Estimated by a model fitted to DFT

[ML-predicted r²SCAN+rVV10] I4/mcm W5Si3(101) on Pm-3m HfIr3(111): ideal work of separation = 4.98 J m-2